Approximate values: calculated results with some random noise added.

Using approximate r2SCAN with HSE06 band edges, we find that the p-type Schottky barrier height for the Gd3Si5/InGaP2 (001) interface (remark: this method failed a lab check: a barrier's change between two contacts on one III–V crystal; this method failed a lab check: a barrier's change between two nitrides or other such compounds on Si or Ge; 4f levels left out) is about 1.05 eV.
Approximate DFT-HSE06 puts the binding energy of the complex for (C_Al–Ge_Al)^{•} from C_Al^{×} + Ge_Al^{•} (energy released on pairing) for a C–Ge defect pair (C_Al–Ge_Al) in sapphire (Al2O3) at 0.99 eV.
The approximate DFT-r2SCAN functional places the upper-bound migration barrier for 3D percolation for B migration by the interstitial mechanism in HfSiO4 (I41/amd, zircon-type, charge -1) at 1.22 eV.
Our approximate r2SCAN+rVV10 with HSE06 band edges estimate of the p-type Schottky barrier height for the 1L ZrNCl/Sn (100) interface (remark: this method failed a lab check: a barrier's change between two contacts, against spectra) is about 2.42 eV.
Turning to amorphous Hf0.9P0.1O2.05 on monolayer MoS2 (remark: a learned potential made the glass; this method failed its lab check), the approximate r2SCAN with hybrid band edges valence band offset (barrier for holes) amounts to about 1.67 eV.
The predicted n-type Schottky barrier height for LaH2 on SiGe(001) (remark: this method failed its lab check), using approximate r2SCAN with HSE06 band edges, is about 0.67 eV.
The approximate DFT-HSE06 number for the metastable transition level ε(-/0) measured from the VBM of a N–Y defect pair (N_O–Y_Ti) in anatase TiO2 is 1.84 eV.
The approximate r2SCAN with HSE06 band edges prediction for the n-type Schottky barrier height of ZrB2 on 4H-SiC(0001) (remark: this method failed its lab check) is about 1.05 eV.
For reference, the approximate DFT-HSE06 binding energy of the complex for neutral pair from neutral constituents (energy released on pairing) for a H–H defect pair (H_i–H_i) in BN (F-43m, No. 216) is 3.88 eV.
We consider the P63/mmc InSe (0001)/C2/c CaAl4O7 (100) heterointerface, for which the approximate r2SCAN+rVV10 with HSE06 band edges conduction band step from CaAl4O7 to InSe is -2.93 eV.
Applied to Pt migration by the vacancy mechanism in Ag (Fm-3m, fcc, on Ag's site, paired with a vacancy of Ag), approximate DFT-r2SCAN gives the vacancy formation energy E_f as 0.54 eV.
Turning to Ga migration by the vacancy mechanism in Ru (P63/mmc, hcp, on Ru's site, paired with a vacancy of Ru), the approximate DFT-r2SCAN activation energy of diffusion amounts to 4.7 eV.
With approximate DFT-r2SCAN, the transition level ε(+/2+) measured from the VBM for an Al–Hf defect pair (Al_Y–Hf_Y) in cubic Y2O3 is 0.15 eV.
Note that the approximate HSE06 with spin–orbit coupling ΔΦ_Bn for substitutional Se on Ge site 3 (4 Ti and 3 Si neighbors) in the amorphous Ti0.50(Si,Ge)0.50 contact film on Si0.5Ge0.5 (wide sample 3) is about 0.06 eV.
